ML estimates for known or invented materials (not calculations).

When a film of amorphous Ge2O3 on Si is calculated with ML-r2SCAN with hybrid band edges (remark: a learned potential made the glass; this method failed a lab check), the conduction band offset (CBO, the insulator minus the semiconductor) is 0.65 eV.

We ran ML-r2SCAN on the (0 0 1) surface of CaIrGeSi2 (space group P4mm) and found that its workfunction is 3.76 eV.

When InTiVF6 (space group C2/c) is calculated with ML-r2SCAN+U, the effective hole mass is 18.4 mₑ.

We ran ML-r2SCAN+rVV10 on Ir (100)/BaMoO4 (001) (remark: this method failed a lab check) and found that its work of interfacial separation is 1.12 J/m2.

We ran ML-r2SCAN+rVV10 on scandium oxyfluoride (space group C2/m) and found that its estimated bandgap is 5.10 eV.

We ran ML-HSE06 on Ba2CdMnO4 (space group P3_121) and found that its estimated bandgap is 2.21 eV.

When Dy4Mg3Al3As9 (space group P1) is calculated with ML-r2SCAN, the bulk modulus K is 67 GPa.

When nitrogen replacing sulfur (NS) in AgZn3GaS5 (space group P1) is calculated with ML-r2SCAN with HSE06 band edges (remark: further charges may be stable), the transition level ε(0/1-) measured from the VBM is 0.37 eV.

We ran ML-r2SCAN+rVV10 with HSE06 band edges on KCl (100) deposited on InP (100) and found that its hole barrier from the film into the substrate is -3.25 eV.

When Rb2NaAsSO3 (space group P-1) is calculated with ML-r2SCAN+rVV10, the effective hole mass is 11.2 mₑ.

We ran ML-HSE06 on Hf3USbP7 (space group P4/mmm) and found that its estimated bandgap is 0.00 eV.

When PtZr on amorphous HfO2 with 4.5 O/nm² between them is calculated with ML-r2SCAN (remark: a learned potential made the glass), the work of separation with slabs frozen at the interface geometry is 3.91 J/m2.

When Rb8ZrTi3Ag8Se16 (space group R-3m) is calculated with ML-r2SCAN+rVV10, the estimated bandgap is 1.22 eV.

We ran ML-r2SCAN on a dilute In solute in Ti (space group P63/mmc) and found that its E_sol relative to the pure solute element is -0.63 eV.

When amorphous Si58Co42 oxynitride with 52% N is calculated with ML-r2SCAN (remark: a learned potential made the glass), the low-frequency dielectric constant is 9.4.

When the Pt3Zn/Si (111) interface is calculated with ML-r2SCAN with HSE06 band edges (remark: this method failed a lab check), the n-SBH is 0.72 eV.

When Ti2InSnC (space group R3m) is calculated with ML-r2SCAN, the formation energy per atom is -0.56 eV per atom.

When barium vacancy migration in BaTa(PO4)2 (space group C2/m) (ion charge: 2, path: the easiest) is calculated with ML-HSE06 on a learned potential's paths, the migration energy ΔE_m is 1.71 eV.

When MnGa6Si (space group Imm2) is calculated with ML-r2SCAN+rVV10, the bulk modulus K is 70 GPa.

We ran ML-r2SCAN+rVV10 with HSE06 band edges on Cu2SiS3 (010) contacted by Ti6O (10-10) (remark: this method failed a lab check) and found that its n-SBH is 1.23 eV.

When a dilute Mn solute in Au (space group Fm-3m) is calculated with ML-r2SCAN, the E_sol relative to the pure solute element is -0.88 eV.

We ran ML-HSE06 on the (1 0 1) surface of scandium vanadate (space group I4_1/a) (from the bulk band edges) and found that its ionization potential (IP) is 7.77 eV.

When non-crystalline Sn6Sb8Te60S26 is calculated with ML-r2SCAN+rVV10 (remark: a learned potential made the glass), the mass density (ρ) is 5.16 g/cc.

We ran ML-PBEsol on Na2Sc4O7 (space group P-1) and found that its clamped-ion dielectric permittivity ε(∞) is 4.14.

When Tb3Ni6Sn5 (space group Immm) is calculated with ML-r2SCAN, the bulk modulus K is 113 GPa.

We ran ML-r2SCAN with HSE06's shift on non-crystalline 79.6SiO2·7.5Na2O·12.9SrO (remark: a learned potential made the glass; this method failed a lab check) and found that its estimated optical band gap E_g from the Tauc plot is 6.39 eV.

When In8PAs7 (space group F-43m) is calculated with ML-r2SCANh, the static dielectric constant κ is 14.4.

We ran ML-HSE06 on the (1110) surface of Mg2HgGe2Te5 (space group I-4m2) (from the bulk band edges) and found that its ionization potential (IP) is 5.12 eV.

We ran ML-r2SCAN+rVV10 with HSE06 band edges on MgB7 (011) contacted by Ni2Si (100) (remark: this method failed a lab check) and found that its n-SBH is 1.23 eV.

We ran ML-r2SCAN with hybrid band edges on a film of amorphous Hf0.9Be0.1O1.9 on Si (remark: a learned potential made the glass; this method failed a lab check) and found that its conduction band offset (CBO, the insulator minus the semiconductor) is 1.58 eV.

When CrRh4Al3 (space group Pmmm) is calculated with ML-r2SCAN, the formation energy per atom is -0.91 eV per atom.

We ran ML-r2SCAN with hybrid band edges on amorphous Y0.5Ti0.5O1.5N0.17 on 4H-SiC (remark: a learned potential made the glass; this method failed a lab check) and found that its conduction band offset (CBO, the insulator minus the semiconductor) is -0.38 eV.